Approximate values: calculated results with some random noise added.

Modelling AlAs on (001) GaAs with P substitution for As at the interface (1.56×10¹⁴ cm⁻²) with approximate HSE, one finds that the partition energy (inside AlAs less inside GaAs) is -0.13 eV.
The approximate r²SCAN (VASP, relaxed) shift of the electron barrier for an atom of tin inserted among 1 Ti and 8 Si neighbours in a void of the amorphous Ti0.50Si0.50 contact film on Si (sample no. 1, site no. 1) is about 0.05 eV.
In this work, the segregation energy from the bulk for substitutional Al on Si site 2 (2 Ge and 2 Si neighbors) in layer 2 of the a-Ti0.50(Si,Ge)0.50/Si0.5Ge0.5 interface (sample 3) at the approximate r²SCAN (VASP, relaxed) level is -0.6 eV.
Approximate r²SCAN+rVV10 predicts the unrelaxed work of separation for monolayer arsenene on Pt(111) to be 2.2 J/m².
Note that the approximate HSE migration barrier (in all three dimensions) for interstitial tin diffusion in scandium sesquioxide (Ia-3, bixbyite, charge state 0) is 2.28 eV.
As for In0.1875Al0.8125As/AlAs0.75Sb0.25 on GaAs(001), the electron barrier from the first layer into the second with approximate HSE06 + spin-orbit coupling comes out at about 0.02 eV.
In the approximate r²SCAN (VASP, relaxed) description of In_Si at the a-Ti0.33Si0.67/Si contact (plane 5, site 4, 4 Si neighbours, sample 4), the shift of the electron barrier is about 0.9 eV.
The table lists the approximate r²SCAN top of the highest hop in which the guest moves for S migration by the vacancy mechanism in SiC (F-43m, 3C, on Si's site, paired with a vacancy of Si, charge 0, unpaired electrons: 2) as 1.5 eV.
At the approximate r²SCAN+rVV10 with HSE06 band edges level, the hole barrier from the lower sheet into the upper for 1L-Mo0.25W0.75S2/1L-In2Se3-oct (remark: this method failed a lab check: barrier for holes) is -1.13 eV.
System: Cu in an interfacial interstitial site of the Si0.75Ge0.25/Si(110) heterostructure (1.19×10¹⁴ cm⁻²) (remark: the alloy is an ordered stand-in); functional: approximate r²SCAN; segregation energy (from the interior of Si): 0.0 eV.
What does approximate r²SCAN+rVV10 with HSE06 band edges give for the valence offset (film less substrate) of the BaCu4S3 (010)/InSe (0001) (P-6m2) heterojunction? 0.79 eV.
